Learned estimates of DFT results (not first-principles results):

## amorphous Al53H47 at 1.680 g/cm³
ML-r²SCAN+rVV10 results
remark: a learned potential made the glass
E_form: -0.1 eV per atom

## O8Pd3(10-11) in R-3
ML-r²SCAN+rVV10 results
surface formation energy: 1.0 J/m²

## In0.75Al0.25P0.9375Sb0.0625/CdS heterostructure, strained to InP (001)
ML-HSE06 + spin-orbit coupling results
remark: this method failed a lab check
VBM of In0.75Al0.25P0.9375Sb0.0625 relative to CdS: 1.0 eV

## As-S glass (49 at.% S, balance As)
ML-r²SCAN+rVV10 results
remark: a learned potential made the glass
E: 15 GPa